Estimates for ideal, clean interfaces

monoclinic Ni5Ge3 (100)/cubic perovskite RbCaF3 (110) interface / ML-predicted r2SCAN+rVV10 (remark: this method failed a lab check: work of separation) / work of separation 0.7 J/m²
Cu3Au (111)–Ca-terminated CaTiO3 (010) interface / ML-predicted r2SCAN+rVV10 (remark: this method failed a lab check: a work of adhesion's change between two substrates) / work of separation 1 J/m²
CsCl-type HoRh (110)/monoclinic Ag2SiS3 (001) interface / ML-predicted r2SCAN+rVV10 (remark: this method failed a lab check: work of separation) / work of separation 1.9 J/m²
face-centered cubic Ni (100)/orthorhombic NiGe (001) interface / ML-predicted r2SCAN+rVV10 / work of separation 3.8 J/m²